In2GaNi17Pt6 in P4/mmm | ML-r²SCAN | longitudinal wave velocity: 5.00 km s⁻¹